README: all listed values are machine-learned estimates of what the stated method would give and should not be cited as calculations or measurements. Some random noise has been added.

The pair stabilization energy (energy saved by combining two neutral defects into a neutral complex) obtained with ML-estimated HSE06 for germanium containing an extra Cl atom between lattice sites and Bi occupying one Ge site as nearest neighbours is 0.4 eV.
Here the total binding energy (fully separated minus clustered, neutral charge states throughout) for a vacancy with one Al and one Sn on neighbouring lattice sites in germanium is given by ML-estimated HSE06 as 1.1 eV.
If you need the interfacial dopant segregation energy for the Ti2Cu3 (relaxed from COD 1525232)/Si(110) heterointerface hosting the Cu interstitial (remark: an idealized interface), ML-estimated r2SCAN gives -1.5 eV.
For reference, the ML-estimated r2SCAN+rVV10 relaxed separation energy per unit area for the Cd(0001)/rock salt-type HfC(001) stack with 0.93 ML of C between the layers (remark: this method has passed no lab check, and failed one on pairs that react) is about 1.01 J/m2.
For a system consisting of the TiN(001)/Ta2C(01-12) (anti-CdI2 structure) boundary decorated with an amount of O equivalent to 0.44 ML (remark: not checked against measurements), the ML-estimated r2SCAN work of separation (relaxed, with the impurity staying on whichever surface gives the lower energy) is 0.87 J/m².
